Machine-learning estimates, not calculations

Q: What does ML-estimated r2SCAN+rVV10 give for the Sr(001)–Mo2C(101) interface (remark: this method has passed no lab check, and failed one on pairs that react)?
A: The work of separation is 1.9 J/m².